Estimated by a model fitted to DFT

We ran ML-HSE06 on a nearest-neighbor pair of phosphorus substituting for hafnium and magnesium in place of one hafnium atom in polar orthorhombic HfO2 and found that its association energy for Mg_Hf(0) + P_Hf(+1) → Mg_Hf–P_Hf(+1) is 1.18 eV.